Surrogate-model predictions for real and hypothetical materials (not calculations)

A neutral gold-site vacancy (v(Au)) in orthorhombic VAuAl (Pnma, #62) (in the gold-rich limit) was studied in ML-r²SCAN, where its defect formation energy equals 2.0 eV.
tetragonal Rb6LaY3Th2S12 (P4/mmm, #123) was studied in ML-r2SCAN+rVV10, where its predicted band gap equals 0.0 eV.
tetragonal Sr4As2Se (I-42d, #122) was studied in ML-r²SCAN, where its r2SCAN-BTE orientationally averaged lattice thermal conductivity at room temperature in the isotopically pure limit equals 1.3 W/mK.
Within ML-r²SCAN, the (001) surface plane of tetragonal ZnBe3O4 (I-42m, #121) (from the bulk band edges) is found to have a valence band maximum below the vacuum level of 6.2 eV.
Within ML-r²SCAN, cubic AgNbO3 (F-43m, #216) (temperature: 300) is found to have a r2SCAN-BTE orientationally averaged lattice thermal conductivity at room temperature in the isotopically pure limit of 2.1 W/mK.
Within ML-r2SCAN+D3, amorphous As37S10Se40Te13 (remark: a learned potential made the glass) is found to have a form. energy of 0.0 eV/atom.
Within ML-r2SCAN+rVV10, tetragonal Sr4SO3 (P4_2/m, #84) is found to have a hole effective mass of 2.0 m0.
Within ML-r2SCAN+rVV10, amorphous Sr51Hf49 oxide (remark: a learned potential made the glass) is found to have a density (d) of 6.7 g/cm^3.
orthorhombic Zr2PdRu (Pmn2_1, #31) was studied in ML-r²SCAN, where its heat of formation equals -0.6 eV/atom.
Within ML-r2SCAN+rVV10, hexagonal Hf2Sn (P6_3/mmc, #194) is found to have a heat of formation of -0.3 eV/atom.
Within ML-r2SCAN+U, CuScO(AsO4) (Pnma) (remark: without LO-TO splitting) is found to have a highest-frequency Γ mode without LO–TO splitting of 925 cm-1.
Within ML-r2SCAN+rVV10, the (100) surface plane of cubic Ba3Ca9As4Br9Cl3 (Pm-3m, #221) (from the bulk band edges) is found to have a valence band maximum below the vacuum level of 3.9 eV.
Within ML-r2SCAN with HSE06's shift, amorphous In5Se55Te40 (remark: a learned potential made the glass; this method failed a lab check) is found to have a predicted optical band gap (Tauc) of 0.8 eV.
Within ML-HSE06+SOC, InAs0.375P0.625/InAs on AlAs0.3125Sb0.6875(001) (remark: this method failed a lab check) is found to have a conduction band offset (second layer relative to the first layer) of -0.3 eV.
tetragonal La2Zr2Ga2Ni4AgRu2 (P4mm, #99) was studied in ML-revTPSS, where its predicted band gap equals 0.0 eV.
Within ML-r²SCAN, monoclinic CsTaO3 (C2/m, #12) is found to have an average electron effective mass of 2.8 m0.
Within ML-r²SCAN, rhombohedral Rh3AuB (R-3m, #166) is found to have a bulk modulus B0 of 212 GPa.
Within ML-r2SCAN+rVV10, a ZrSiTe contact to 1L-SnSe2 is found to have a work of separation without relaxation of 0.3 J/m2.
rhombohedral NaLi3Ni4Cl12 (R-3, #148) was studied in ML-HSE, where its predicted band gap equals 4.3 eV.
Fm-3m KI(100) on R-3c AlF3(11-20) was studied in ML-r2SCAN+rVV10 with HSE06 band edges, where its valence band offset (film relative to the substrate) equals 6.0 eV.
trigonal Hf2Sb2MoPd (P-3m1, #164) was studied in ML-r²SCAN, where its predicted band gap equals 0.0 eV.
Within ML-r²SCAN, monoclinic Bi4O3(LaO3)2 (P2_1/c, #14) (300 K) is found to have a lattice contribution to thermal conductivity in the isotopically pure limit of 1.1 W/mK.
Within ML-r2SCAN+rVV10, Sn(100) bonded to ReO3(110) (remark: this method failed a lab check) is found to have a separation work of 0.6 J/m2.
monoclinic PdSi23O48 (C2, #5) was studied in ML-r²SCAN, where its shear modulus equals 37 GPa.